| crystal | functional | remark | barrier height for holes going from the film to the substrate [eV] |
|---|---|---|---|
| SrBiO3(011)/SmSI(0001) stack | ML-r²SCAN+rVV10 with HSE06 band edges | 4f levels left out | 2.12 |
| Ba5Sb4(100)/SnS(100) stack | ML-r²SCAN+rVV10 with HSE06 band edges | - | 0.21 |
| I4/mmm PbF4(001) on P-4m2 InGaAs2(100) [zincblende (110)] | ML-r²SCAN+rVV10 with HSE06 band edges | - | -3.85 |
| LiO(11-20)/La2TiO5(001) stack | ML-r²SCAN+rVV10 with HSE06 band edges | - | 0.19 |
| PtS(110)/cubic GaN(100) stack, coincidence cell 2 | ML-r²SCAN+rVV10 with HSE06 band edges | - | 1.36 |
| SrH2(100)/In2S3(001) stack | ML-r²SCAN+rVV10 with HSE06 band edges | - | 0.00 |
| NbRuSb(100)/MgIn2S4(100) stack | ML-r²SCAN+rVV10 with HSE06 band edges | - | 1.68 |
| Pb2O3(10-1)/rhombohedral BaTiO3(11-20) stack, coincidence cell 2 | ML-r²SCAN+rVV10 with HSE06 band edges | - | 0.65 |
| BaMg2As2(0001)/CsHgF3(100) stack | ML-r²SCAN+rVV10 with HSE06 band edges | - | 1.87 |
| GaP(110)/CuGaSe2(110) stack | ML-r²SCAN+rVV10 with HSE06 band edges | - | -0.17 |
| P21/m V2O5(001) on P63/mmc MoTe2(0001), fit 2 | ML-r²SCAN+rVV10 with HSE06 band edges | - | -2.23 |
| TiNiSn(110)/Zn2V2O7(021) stack | ML-r²SCAN+rVV10 with HSE06 band edges | - | 2.55 |
| Pnnm FeP2(010) on Fm-3m ScN(100) | ML-r²SCAN+rVV10 with HSE06 band edges | - | -0.78 |
| Im-3 IrP3(110) on Cmcm Sr2Ta2O7(010) | ML-r²SCAN+rVV10 with HSE06 band edges | - | 4.22 |
| BaAu2O4(110)/HfS3(001) stack | ML-r²SCAN+rVV10 with HSE06 band edges | - | 0.07 |
| P4/mbm RbAlF4(100) on Fm-3m MgS(100) | ML-r²SCAN+rVV10 with HSE06 band edges | - | -5.24 |
| CuGaS2(101)/Ba4Ta2O9(0001) stack | ML-r²SCAN+rVV10 with HSE06 band edges | - | 0.62 |
| ZnAl2S4(111)/Si(100) stack | ML-r²SCAN+rVV10 with HSE06 band edges | - | -1.80 |
| AgYTe2(100)/PbBrF(001) stack | ML-r²SCAN+rVV10 with HSE06 band edges | - | 1.92 |
| PtS2(0001)/TiS3(10-1) stack | ML-r²SCAN+rVV10 with HSE06 band edges | - | -0.26 |
| SrZrN2(10-14)/rhombohedral MoS2(0001) stack | ML-r²SCAN+rVV10 with HSE06 band edges | - | 0.73 |
| P63/mmc GaSe(0001) on Pnma LaScO3(100) | ML-r²SCAN+rVV10 with HSE06 band edges | - | 1.38 |
| TlInS2(0001)/Li3N(10-10) stack | ML-r²SCAN+rVV10 with HSE06 band edges | - | -0.27 |
| Ba2TiO4(010)/MoSe2(0001) stack | ML-r²SCAN+rVV10 with HSE06 band edges | - | -0.42 |
| K2S(111)/Ag2SiS3(10-1) stack | ML-r²SCAN+rVV10 with HSE06 band edges | - | 0.83 |
| Sr3Sn2O7(100)/zinc-blende BN(110) stack | ML-r²SCAN+rVV10 with HSE06 band edges | - | -0.50 |
| Cmcm NaAlF4(010) on F-43m GaSb(110) | ML-r²SCAN+rVV10 with HSE06 band edges | - | -5.15 |
| I-42m Cu2CdGeTe4(110) on Fm-3m BaS(100) | ML-r²SCAN+rVV10 with HSE06 band edges | - | 1.20 |
| Fm-3m CsF(100) on F-43m AgI(110) | ML-r²SCAN+rVV10 with HSE06 band edges | - | -1.67 |
| P4/nmm PbBrF(001) on P4/nmm BiOF(001) | ML-r²SCAN+rVV10 with HSE06 band edges | - | 0.22 |
| I4122 CdAs2(100) on Pm-3m BaSnO3(110), fit 2 | ML-r²SCAN+rVV10 with HSE06 band edges | - | 2.65 |
| PbZrO3(001)/MgAl2O4(110) stack, coincidence cell 2 | ML-r²SCAN+rVV10 with HSE06 band edges | - | 1.27 |